Estimates for ideal, clean interfaces

Within surrogate r²SCAN+rVV10, the Ca(111)–WO$_2$(100) interface (remark: this method has passed no lab check, and failed one on pairs that react) is found to have a reversible work per unit area to separate the interface into two free surfaces of 2.12 J/m^2. Within surrogate r²SCAN+rVV10, Ca$_3$SiO(001) grown on CdF$_2$(110) is found to have a work per unit area to separate the interface into two free surfaces of 2.16 J/m^2. Within surrogate r²SCAN+rVV10, P42/mnm RuO2(101) on I4/mcm Ir3Si(101) is found to have a work per unit area to separate the interface into two free surfaces of 2.81 J/m^2. TaS$_2$(0001) grown on rhombohedral InSe(0001) was studied in surrogate r²SCAN+rVV10 (remark: this method failed a lab check: work of separation), where its work per unit area to separate the interface into two free surfaces equals 0.27 J/m^2. Co$_2$B(101) grown on cubic CdS(110) was studied in surrogate r²SCAN+rVV10 (remark: this method failed a lab check: work of separation), where its work per unit area to separate the interface into two free surfaces equals 1.43 J/m^2. Within surrogate r²SCAN+rVV10, NaHF$_2$(01$\bar{1}$2) grown on LaNbO$_4$(010) is found to have a work per unit area to separate the interface into two free surfaces of 0.63 J/m^2. Within surrogate r²SCAN+rVV10, I4/mmm Y2BiO2(101) on P63/mmc Co(0001) is found to have a work per unit area to separate the interface into two free surfaces of 1.66 J/m^2. Within surrogate r²SCAN+rVV10, Pm-3m NbIr3(100) on Fddd TiSi2(111) is found to have a work per unit area to separate the interface into two free surfaces of 4.99 J/m^2. Sn(110) grown on ScNiSb(110) was studied in surrogate r²SCAN+rVV10 (remark: this method failed a lab check: work of separation), where its work per unit area to separate the interface into two free surfaces equals 1.82 J/m^2. Within surrogate r²SCAN+rVV10, Ti(0001) grown on GaSb(111)B (remark: this method failed a lab check: work of separation) is found to have a work per unit area to separate the interface into two free surfaces of 3.01 J/m^2. Within surrogate r²SCAN+rVV10, Ca(001) on In2O3(11−20) (corundum structure) (remark: this method failed a lab check: a work of adhesion's change between two substrates) is found to have a reversible work per unit area to separate the interface into two free surfaces of 2.91 J/m^2. P42/mnm TaO2(100) on R-3m BaTiF6(01-12) was studied in surrogate r²SCAN+rVV10 (remark: this method failed a lab check: work of separation), where its work per unit area to separate the interface into two free surfaces equals 1.05 J/m^2. TiRu(110) grown on PtSi(100) was studied in surrogate r²SCAN+rVV10, where its work per unit area to separate the interface into two free surfaces equals 4.09 J/m^2. Ta$_2$N(10$\bar{1}$0) grown on NbB$_2$(11$\bar{2}$0) was studied in surrogate r²SCAN+rVV10, where its work per unit area to separate the interface into two free surfaces equals 4.2 J/m^2. Within surrogate r²SCAN+rVV10, Ca$_3$BN$_3$(110) grown on CaMoO$_4$(001) is found to have a work per unit area to separate the interface into two free surfaces of 1.04 J/m^2. Within surrogate r²SCAN+rVV10, TeO$_3$(0001) grown on Fe$_2$O$_3$(0001) is found to have a work per unit area to separate the interface into two free surfaces of 2.18 J/m^2.